Estimated by a model fitted to DFT

## 4H-SiC (P63mc), interstitial Cr next to interstitial O
ML-estimated DFT-HSE06 results
remark: shallow levels aren't counted
donor level (+1/0) above Ev: 2 eV

## alpha-Al2O3, aluminum divacancy
ML-DFT-HSE06 results
pairing energy for p-type limit, EF = Ev (positive = bound): -0.37 eV

## monoclinic Ga2O3, defect pair of a missing Ga atom and C at an interstitial site
ML-DFT-HSE06 results
pairing energy for (V_Ga–C_i)× from V_Ga′′ + C_i•• (positive = bound): 4.67 eV

## polar orthorhombic HfO2, diffusion of interstitial Co, 1+ charge state
estimated DFT-HSE06 results
migration barrier: 2.03 eV

## Ge, diffusion of interstitial Si, 2- charge state
ML-predicted DFT-HSE06 results
migration barrier: 0.81 eV